| Compound | Symmetry | Method | Mean linear thermal expansion at 300 K by r2SCAN [10⁻⁶/K] |
|---|---|---|---|
| Au1 Fe1 La1 Ni1 Sc1 Ti1 | R3m | ML-r²SCAN, quasi-harmonic to first order | 10.3 |
| Mo4 V2 W3 | R-3m | ML-r²SCAN, quasi-harmonic to first order | 5.3 |